Surrogate-model predictions

According to estimated r2SCAN+rVV10, C2/m NbAs2(001) on C2/c Y2GeO5(20-1) (remark: this method failed a lab check: work of separation) has a work of interfacial separation of 1.4 J m-2.

At the estimated r2SCAN+rVV10 level, the Fm-3m Ir2P (100)/Imma Zn2SnO4 (010) [spinel (110)] interface (remark: this method failed a lab check: work of separation) shows a work of interfacial separation of 2.8 J m-2.

According to estimated r2SCAN+rVV10, the P63/mmc PtSb (10-10)/Pm-3m CoAl (110) interface has a work of interfacial separation of 2.6 J m-2.

At the estimated r2SCAN+rVV10 level, the Fm-3m YH2 (111)/I4/mcm Zr2Si (211) interface shows a work of interfacial separation of 1.9 J m-2.